Predictions of a model fitted to DFT for materials that may not exist (not simulated directly):

Calculations on Ag₂BeGeTe₄ in P-1, no. 2 with ML-DD-r2SCANH with spin-orbit coupling yield a predicted band gap of 0.80 eV.

With ML-HSE06, we obtain for cadmium beryllium selenide (Cd₃BeSe₄) in Cmc2₁, no. 36 a predicted band gap of 2.08 eV.